Estimated by a model fitted to DFT

We ran ML-predicted r2SCAN on Sr(Al) diffusing via V(Al) carrying total charge -4 in α-Al2O3 and found that its hopping barrier for long-range diffusion is 2.68 eV.